A fitted model's guesses for materials that may not exist.

ML-r²SCAN predicts that the CdF$_{6}$HgK$_{2}$(11-1) surface (P2$_{1}$/c, no. 14) (from the bulk band edges) has an ionisation energy of 6.3 eV.